formula	space group	theory	remark	top zone-centre optical mode [cm^-1]
Sm5ScTiIn6Ag11	I4/m	ML-DFT-r2SCAN	without LO-TO splitting	175
Hg2SnSe4	I-4	ML-r²SCAN+rVV10	without LO-TO splitting	233
ordered BaCd1.5Hg0.5O3	P-1	ML-HSEsol	without LO-TO splitting	594
Sr2FeSbO6	P-1	ML-r²SCAN+U	without LO-TO splitting	773